Estimated by a model fitted to DFT

crystal; symmetry; system; theory; remark; result
ZrO2; P42/nmc; Sn migration by the interstitial mechanism, tetragonal, charge +4; ML-r²SCAN; -; migration barrier 2.66 eV
β-gallia; -; interstitial B diffusion, +1 charge state; estimated r²SCAN; -; migration barrier 1.27 eV
h-boron nitride; P6_3/mmc, no. 194; nearest-neighbor Si_N–Cu_i pair; surrogate HSE; -; binding energy of the complex (Si_N⁻ + Cu_i⁻ ⇌ (Si_N–Cu_i)²⁻, energy released on pairing) 0.48 eV
SiC; F-43m; Mg migration by the interstitial mechanism, 3C, charge +2; ML-predicted HSE; -; migration barrier 2.44 eV
zincblende indium(III) phosphide; -; nearest-neighbor Ag_In–Mg_In pair; ML-HSE; shallow levels aren't counted; double acceptor level (−/2−) above Ev 0.51 eV
cubic gallium(III) phosphide; -; nearest-neighbor V_P–Ga_i pair; ML-estimated HSE; -; binding energy of the complex (neutral pair from neutral constituents, energy released on pairing) 3.93 eV
rhombohedral perovskite lanthanum aluminum oxide; -; nearest-neighbor Ga_La–Ni_i pair; surrogate HSE; -; binding energy of the complex (Ga_La⁰ + Ni_i³⁺ ⇌ (Ga_La–Ni_i)³⁺, energy released on pairing) 1.26 eV
wurtzite gallium(III) nitride; -; vacancy-mediated Cl diffusion on the N sublattice, +3 charge state; surrogate r²SCAN; -; migration barrier 3.93 eV
c-elemental silicon; -; nearest-neighbor Cu_i–K_i pair; estimated HSE; shallow levels aren't counted; double donor level (2+/+) above Ev 0.64 eV
hexagonal lanthanum(III) oxide; P-3m1, no. 164; nearest-neighbor O_La–W_La pair; estimated HSE; -; binding energy of the complex (neutral pair from neutral constituents, energy released on pairing) 3.09 eV
zinc-blende GaAs; F-43m; interstitial Li next to interstitial Mn; estimated HSE; shallow levels aren't counted; double donor level (2+/+) below Ec 0.75 eV
zincblende aluminium arsenide; -; nearest-neighbor Mg_Al–Li_i pair; estimated HSE; -; binding energy of the complex (Mg_Al⁻ + Li_i⁺ ⇌ (Mg_Al–Li_i)⁰, energy released on pairing) 0.51 eV
indium gallium zinc oxide (InGaZnO4); P2/m, no. 10; nearest-neighbor Be_In–Mn_Zn pair, ordered mixed crystal; surrogate HSE; -; binding energy of the complex (Fermi level at the valence band maximum, energy released on pairing) 0.13 eV
ferroelectric orthorhombic hafnium dioxide; -; nearest-neighbor Ag_Hf–Na_i pair; surrogate HSE; -; binding energy of the complex (neutral pair from neutral constituents, energy released on pairing) 5.55 eV
wurtzite beryllia; P6_3mc, no. 186; nearest-neighbor Mo_Be–Mo_Be pair; ML-predicted HSE; shallow levels aren't counted; double acceptor level (−/2−) below Ec 1.47 eV
cubic diamond (carbon); -; nearest-neighbor As_C–Li_i pair; ML-estimated HSE; -; binding energy of the complex (neutral pair from neutral constituents, energy released on pairing) 3.31 eV
romarchite (stannous oxide); -; nearest-neighbor Nb_Sn–O_i pair; estimated HSE; shallow levels aren't counted; transition level (+/−) above Ev 0.31 eV
cubic cadmium(II) telluride; -; nearest-neighbor B_Cd–Ti_Cd pair; estimated HSE; -; binding energy of the complex (Fermi level at the conduction band minimum, energy released on pairing) 0.15 eV
AlN; P63mc; B migration by the interstitial mechanism, wurtzite, charge +1; ML-estimated HSE; -; migration barrier 1.35 eV
α-aluminium oxide; R-3c, no. 167; nearest-neighbor Sr_Al–C_i pair; ML-estimated HSE; shallow levels aren't counted; acceptor level (0/−) above Ev 4.35 eV
ordered Hf0.5Zr0.5O2; Pc, no. 7; nearest-neighbor B_Hf–La_Hf pair, ordered mixed crystal; ML-predicted HSE; -; binding energy of the complex (B_Hf⁰ + La_Hf⁰ ⇌ (B_Hf–La_Hf)⁰, energy released on pairing) 1.6 eV
cubic yttrium(III) oxide; -; nearest-neighbor Cu_i–O_i pair; ML-predicted HSE; shallow levels aren't counted; acceptor level (0/−) above Ev 2.85 eV
alpha-quartz silicon dioxide; -; nearest-neighbor V_Si–K_i pair; ML-predicted HSE; -; binding energy of the complex (V_Si²⁻ + K_i⁺ ⇌ (V_Si–K_i)⁻, energy released on pairing) 4.57 eV
hafnium orthosilicate (HfSiO4); I4_1/amd, no. 141; nearest-neighbor Ga_Hf–N_O pair; ML-HSE; -; binding energy of the complex (Ga_Hf⁰ + N_O²⁺ ⇌ (Ga_Hf–N_O)²⁺, energy released on pairing) 2.88 eV